compound, space group, case, method, remark, result
TiPtGe (110) (F4̄3m)/magnesium fluoride (101) (P4₂/mnm) heterojunction, -, -, ML-r2SCAN+rVV10 with HSE06 band edges, -, valence band step from MgF₂ to TiPtGe 6.08 eV
film of TiIr on N-terminated diamond (001), -, -, ML-r2SCAN with HSE06 band edges, this method failed a lab check, φ_Bn 3.50 eV
amorphous Ga₀.₀₈Te₀.₃₄Se₀.₀₅S₀.₅₃, -, -, ML-r2SCAN+rVV10, a learned potential made the glass, formation energy per atom (E_form) -0.03 eV per atom
Tl₃SnNbO₅, Cm, -, ML-HSE06, -, ΔH_f -1.49 eV per atom
Zr₂Mn₈Be₁₄Al, C2/c, -, ML-r²SCAN, -, estimated electronic band gap 0.00 eV
1L molybdenum disulfide/nickel ditelluride, -, -, ML-r2SCAN+rVV10 with HSE06 band edges, this method failed a lab check, φ_Bn 0.54 eV
CsLaHgTe3, Cmcm, (010) surface, ML-r²SCAN, -, ionization potential (IP) 3.21 eV
amorphous N57Sn43 oxide, -, -, ML-r²SCAN, a learned potential made the glass, static dielectric constant 9.9
cadmium sulfide (110) (F4̄3m)/rubidium hydride (100) (Fm3̄m) heterojunction, -, -, ML-r2SCAN+rVV10 with HSE06 band edges, -, valence band step from RbH to CdS 0.39 eV
Ag₃Ru/zirconia interface, -, -, ML-r²SCAN, a learned potential made the glass, rigid work of separation 0.55 J/m2
amorphous Si₀.₅₈N₀.₄₂, -, -, ML-r²SCAN, a learned potential made the glass, formation energy per atom (E_form) -0.56 eV per atom
BiWSbS₆, Pca2₁, -, ML-r²SCAN, -, G 10.7 GPa
ruthenium monosilicide (110) (P2₁3)/tricalcium tungstate (101̄) (P2₁/c) heterojunction, -, -, ML-r2SCAN+rVV10 with HSE06 band edges, -, valence band step from Ca₃WO₆ to RuSi 3.66 eV
Sc₃AlIn, Cmcm, -, ML-r²SCAN, -, compression modulus 71 GPa
LiGa(SO₄)₂, C2/m, -, ML-r2SCANh, -, ε_∞ 2.59
carbon (0001) (P6₃/mmc)/iridium (111) (Fm3̄m) stack, -, -, ML-r2SCAN+rVV10, this method failed a lab check, interfacial work of separation 0.56 J/m2
Ni6InBi, P4/mmm, (001) surface, ML-r2SCAN+rVV10, -, specific surface energy 1.56 J/m2
TaMoNi, P4/nmm, -, ML-GGA-PBEsol, -, ΔH_f -0.19 eV per atom
CdIn₂O₄, I4̄, for T = 300 K, ML-r2SCAN+rVV10, -, isotope-pure lattice thermal conductivity (LTC) 6.3 W/m-K
CoPd on amorphous ZrO2, -, -, ML-r²SCAN, a learned potential made the glass; this method failed a lab check, gate electrode EWF 4.68 eV
Ba₂CuYGeAs, R3m, -, ML-r²SCAN, -, G 16.2 GPa
Mn4P4Se7S7, Pmmm, -, ML-r²SCAN, -, G 11.7 GPa
R-3c InBO3(10-11) on P-31m Li2ZrF6(20-21), -, -, ML-r2SCAN+rVV10 with HSE06 band edges, -, valence band step from Li₂ZrF₆ to InBO₃ 3.18 eV
FeAsO3, R32, -, ML-HSE06, -, estimated electronic band gap 3.24 eV